Estimates for ideal, clean interfaces

formula & method & remark & result \\
\hline
monoclinic ZrTe3(001) on Pu2C3-type Y2C3(110) & estimated r2SCAN+rVV10 & - & work of interfacial separation 1.78 J m-2 \\
monoclinic Pt3Si(10-1) on cubic Pd3Sn(110) & estimated r2SCAN+rVV10 & - & work of interfacial separation 3.17 J m-2 \\
ε-Cu15Si4(100) on tetragonal AuI(001) & estimated r2SCAN+rVV10 & this method failed a lab check: work of separation & work of interfacial separation 0.62 J m-2 \\
fcc Rh(111) on hexagonal Nb4AlC3(0001) & estimated r2SCAN+rVV10 & - & work of interfacial separation 5.77 J m-2 \\
P-6m2 ZrTe(11-20) on R3c LiTaO3(11-20) & estimated r2SCAN+rVV10 & this method failed a lab check: work of separation & work of interfacial separation 1.32 J m-2 \\
I4/mmm Pt2Si(112) on Fddd Sc2Te3(001) & estimated r2SCAN+rVV10 & this method failed a lab check: work of separation & work of interfacial separation 1.42 J m-2 \\
orthorhombic ScGe2(001) on orthorhombic Sb2S3(100) & estimated r2SCAN+rVV10 & this method failed a lab check: work of separation & work of interfacial separation 1 J m-2 \\
CuPd(110)/antifluorite-type Li2O(110) interface & estimated r2SCAN+rVV10 & this method failed a lab check: a work of adhesion's change between two substrates & work of separation (WoS) 1.37 J m-2 \\
orthorhombic Nb3B4(001) on tetragonal Mo5Si3(100) & estimated r2SCAN+rVV10 & - & work of interfacial separation 4.63 J m-2 \\
cubic PrB6(111) on cubic RuAl(100) & estimated r2SCAN+rVV10 & - & work of interfacial separation 4.25 J m-2 \\
CaCu5-type ThIr5(0001) on rhombohedral Al2O3(0001) & estimated r2SCAN+rVV10 & this method failed a lab check: work of separation & work of interfacial separation 2.11 J m-2 \\
hcp Lu(0001) on trigonal Ti6O(0001) & estimated r2SCAN+rVV10 & - & work of interfacial separation 3.47 J m-2 \\
cubic TmAu(110) on tetragonal WSi2(110) & estimated r2SCAN+rVV10 & - & work of interfacial separation 3.01 J m-2 \\
I4/mmm Gd2BiO2(001) on P-43m Cu3VS4(100) & estimated r2SCAN+rVV10 & this method failed a lab check: work of separation & work of interfacial separation 2.63 J m-2 \\
cubic V3Ge(111) on cubic Mo3Ga(111) & estimated r2SCAN+rVV10 & - & work of interfacial separation 5.57 J m-2 \\
P-3m1 Ac2O3(01-11) on P63mc ZnO(11-20) & estimated r2SCAN+rVV10 & - & work of interfacial separation 1.69 J m-2 \\
rhombohedral NiCl2(0001) on cubic BAs(111)B & estimated r2SCAN+rVV10 & - & work of interfacial separation 0.27 J m-2 \\
P21/m TiS3(001) on P4/mbm KAlF4(001) & estimated r2SCAN+rVV10 & - & work of interfacial separation 0.14 J m-2 \\
tetragonal VNi3(112) on hexagonal LaGa2(0001) & estimated r2SCAN+rVV10 & - & work of interfacial separation 3.76 J m-2 \\
Mg(0001)/Zr-terminated orthorhombic perovskite-type SrZrO3(101) interface & estimated r2SCAN+rVV10 & this method failed a lab check: a work of adhesion's change between two substrates & work of separation (WoS) 0.91 J m-2 \\
tetragonal Nb3B2(100) on fcc Au(100) & estimated r2SCAN+rVV10 & - & work of interfacial separation 3.62 J m-2 \\
Zr(0001)/MnP-type PdSi(111) interface & estimated r2SCAN+rVV10 & this method has passed no lab check, and failed one on pairs that react & work of separation (WoS) 3.9 J m-2 \\
cubic BeSe(110) on orthorhombic In4Te3(010) & estimated r2SCAN+rVV10 & - & work of interfacial separation 0.18 J m-2 \\
Ga(010) on TaN-ended TaN(0001) (ε-TaN structure) & estimated r2SCAN+rVV10 & this method has passed no lab check, and failed one on pairs that react & work of separation (WoS) 1.58 J m-2 \\